Estimates, from a fitted model

Columns: ML-estimated melting temperature [kelvins]; ML-estimated incompressibility [GPa]; ML-estimated atomic volume [Å³]
BaAg2SnTe4 is 1045, 27.7, 33
Ga0.8528Al0.0742Te is 1031, 31.4, 30
Rb6La2NbI5Br12 is 816, 12.2, 39
NdTeBr is 1430, 36.0, 33
HfB3 is 3247, 246, 9.4
PdPt2 is 1896, 258, 14.9
Rb3Yb3Bi2I9Cl9 is 778, 13.1, 38
Na3InCl6 is 800, 18.9, 25
CuSi(AsSe3)2 (P-31c, no. 163) is 761, 31.6, 24
Ge2Rh is 1253, 151, 15.9
ScBi is 1947, 60, 27
Sr3HfZn6Si9 is 1299, 81, 19.2
NaCr2C4SeN7 is 958, 39.5, 14.2
KYO2 (R-3m, no. 166) is 2241, 85, 15.9
Al2B (I4/mcm) is 1243, 117, 12.4
Ni4Sn23 is 629, 64, 24
CuFe2ISe3 is 994, 29.4, 23
Ca2Si17 is 1209, 85, 18.6
Pd3Si is 1529, 181, 14.0
FeLu2 is 1275, 66, 22
RhTl is 1313, 124, 17.6
K3LaI6 is 825, 11.2, 46
MnAl2 is 1425, 97, 14.2
SiH4 is 104, 3.52, 13.8
KReNi3O7 is 1551, 96, 12.2
Na2SeI6 is 562, 13.6, 38
YbCe2In2 is 1252, 43.5, 31
Gd2W is 1568, 61, 26
Re7W3 is 3011, 360, 15.0
RbGa2Cl7 is 450, 10.7, 29